ML-r²SCAN gives a-HfSiO4 covered by Co3Mg, with 7 interfacial O atoms per nm² (remark: a learned potential made the glass) a unrelaxed work of separation of 2.21 J/m². ML-r²SCAN gives glassy Zr0.36Te0.25Si0.21Al0.18O1.91 (remark: a learned potential made the glass) a static dielectric constant of 13.1. ML-r²SCAN+rVV10 with HSE06 band edges gives C2/m TiO(201) on R3m BaTiO3(11-20), fit 2 (remark: this method failed a lab check) an electron barrier of 0.21 eV. ML-r²SCAN predicts that InY4B3 [Pmm2] has a bulk modulus of 74 GPa. ML-r²SCAN gives BiGd3Sb2O11 [P-62c] (temperature: 300) a mean lattice thermal conductivity with one isotope of each element at 300 K by the Boltzmann equation in r2SCAN of 1.96 W/(m K). an ML model of the study of a defect (r²SCAN, against HSE06's band edges) predicts that Li_i in TlGeSe3 [Pbca] (remark: further charges may be stable) has a defect's formation energy in mid-gap, under the growth that favours it of 0.38 eV. ML-HSE06 + spin-orbit coupling predicts that the junction between In0.25Al0.125Ga0.625As and Al0.3125Ga0.6875As0.875Sb0.125, pseudomorphic on AlAs(110) (remark: this method failed a lab check) has an electron barrier from the first layer into the second of 0.30 eV. ML-r²SCAN gives PdRb4As2Se8 [P-1] a hole mass of 4.0 m_e. ML-r²SCAN predicts that the (010) surface of TaPaAu6 [Cmmm] has a surface energy of 1.07 J/m2. ML-r²SCAN+rVV10 gives LiH31PdC16N7 [P-1] a hole mass of 15.2 m_e. ML-r²SCAN gives Ba and Sc on each other's sites in PdSc4CaBa2F20 [Amm2] (charge: 0) an energy to exchange two nearby atoms of 2.20 eV. ML-r²SCAN gives glassy As56Ga38Si6 (remark: a learned potential made the glass) a static dielectric constant of 15.9. ML-r²SCAN gives the (001) facet of Fe3Sr3N5 [P-1] (from the bulk band edges) an ionization potential of 2.48 eV. ML-r²SCAN with HSE06's shift predicts that glassy Si0.97Y0.03O1.985 (remark: a learned potential made the glass; this method failed a lab check) has an estimated Tauc gap of 7.39 eV. ML-r²SCAN with HSE06 band edges predicts that BaSi/AlSb(001) (remark: this method failed a lab check) has an electron barrier of 0.70 eV. ML-r²SCAN with HSE06 band edges predicts that ZrIr2/c-BN(110) (remark: this method failed a lab check) has an electron barrier of 2.91 eV. ML-r²SCAN+rVV10 gives WSi2O7 [P2_12_12_1] a formation energy of -2.72 eV/atom. ML-r²SCAN+U and HSE06 gives V3OF11 [Imm2] a static dielectric constant of 6.24. ML-r²SCAN+D3 gives glassy As10Ge22Se68 (remark: a learned potential made the glass) an estimated gap without tail states of 1.76 eV. ML-r²SCAN+U predicts that Fe3VS4O16 [Pm] has a hole mass of 13.1 m_e. ML-GGA-PBEsol gives Hf2SiN [P63/mmc] a resistivity at 300 K of 19.7 μΩ cm. ML-r²SCAN gives the (201) surface of Cs2Bi4Se7 [P21/m] an ionization potential of 4.74 eV. ML-DD-r²SCANH with spin-orbit coupling gives GaYO3 [P1] an estimated band gap of 6.26 eV. ML-r²SCAN and r²SCAN+rVV10 predicts that germanium(II) oxide [C2] has a static dielectric constant of 11.1. ML-r²SCAN+rVV10 gives 2L-CoCl2 (remark: this method failed a lab check) a work of separation of 0.207 J/m². ML-r²SCAN+rVV10 gives ordered RbI0.75Cl0.25 [Cmmm] an estimated band gap of 4.41 eV. ML-r²SCAN+U gives BaCo2Nb2O8 [I41/acd] an estimated band gap of 3.36 eV. ML-r²SCAN+rVV10 predicts that the Ti3Ge(100)/CaO2(001) interface (remark: this method failed a lab check) has a work of separation of 6.96 J/m². ML-r²SCAN predicts that the (0001) facet of SbSiAs4Te3 [P-3] has a surface energy of 0.04 J/m2. ML-r²SCAN+rVV10 gives amorphous La85Mg15 oxide (remark: a learned potential made the glass) a Young's modulus of 79 GPa. ML-r²SCAN+rVV10 with HSE06 band edges gives F on Te's site in AgCuInGaTe4 [I-4] (in the growth that favours it most) (remark: further charges may be stable) a formation energy with Fermi level in mid gap of 1.93 eV. ML-r²SCAN and HSE06 predicts that CuLu3O6 [P-1] has an electronic permittivity of 4.91.